Properties predicted by machine learning for real and hypothetical materials (not simulated directly)

formula; space group; theory; 589 nm birefringence
Li3TeSe3Cl; R3m; ML-r2SCAN+rVV10 shifted to the HSE06 gap; 0.34
Na3Tl4ScCl8; #166; ML-r2SCAN shifted to the HSE06 gap + SOC; 0.072
LiB21H18; #5; ML-r2SCAN shifted to the HSE06 gap; 0.072
KBO2; #166; ML-r2SCAN shifted to the HSE06 gap; 0.079
CsGdZnSe3; #63; ML-r2SCAN+rVV10 shifted to the HSE06 gap; 0.170
UY2O6; C2/c; ML-r2SCAN+rVV10 shifted to the HSE06 gap; 0.077
C38H8F20Mo2Rh2O8; #2; ML-r2SCAN+rVV10 shifted to the HSE06 gap; 0.64
Ba3Ac2UAs6; C2/m; ML-r2SCAN+rVV10 shifted to the HSE06 gap; 0.37
Rb2TiSc2O6; #2; ML-r2SCAN shifted to the HSE06 gap; 0.117
HO2; #15; ML-r2SCAN shifted to the HSE06 gap; 0.148
Sr3AlSb3; #62; ML-r2SCAN+rVV10 shifted to the HSE06 gap; 0.240
C18H18F4O6; #1; ML-r2SCAN+rVV10 shifted to the HSE06 gap; 0.28
Na4Cu2O3; #63; ML-r2SCAN+U shifted to the HSE06 gap; 0.148
BaMgPF; P4/nmm; ML-r2SCAN shifted to the HSE06 gap; 0.129
CuGe2AsAu2S7; #82; ML-r2SCAN shifted to the HSE06 gap; 0.29
C9H11Cl2NO2; C2/m; ML-r2SCAN+rVV10 shifted to the HSE06 gap; 0.29
K3Tl3MnBr8; #166; ML-r2SCAN+U shifted to the HSE06 gap; 0.033
MgCo2F6; #1; ML-r2SCAN+U+rVV10 shifted to the HSE06 gap; 0.026
C3H4SrN4O3; #1; ML-r2SCAN+rVV10 shifted to the HSE06 gap; 0.251
K3Rb3Tl8In2Cl16; #31; ML-r2SCAN shifted to the HSE06 gap + SOC; 0.0156
C17H16O2S; #2; ML-r2SCAN+rVV10 shifted to the HSE06 gap; 0.47
BaMgAl2H10; #71; ML-r2SCAN shifted to the HSE06 gap; 0.038
Sr2TlH2I6N2F; C2/c; ML-r2SCAN+rVV10 shifted to the HSE06 gap; 0.219
Mn2O2(TeO3); P21/c; ML-r2SCAN+rVV10 shifted to the HSE06 gap; 0.212
CaCr3O(AsO4)3; C2; ML-r2SCAN+U shifted to the HSE06 gap; 0.097
Sr6RuN5; #63; ML-r2SCAN shifted to the HSE06 gap; 0.45
C10H14F6N2O4V2; #2; ML-r2SCAN+rVV10 shifted to the HSE06 gap; 0.26
Rb3Bi2ScSe6; #12; ML-r2SCAN+rVV10 shifted to the HSE06 gap; 0.54
NaPbB5O9; P21/c; ML-r2SCAN shifted to the HSE06 gap; 0.045
CuNb13O33; #12; ML-r2SCAN shifted to the HSE06 gap; 0.131
C14H13PS; #4; ML-r2SCAN+rVV10 shifted to the HSE06 gap; 0.227
RbTlSbF5; #63; ML-r2SCAN shifted to the HSE06 gap; 0.053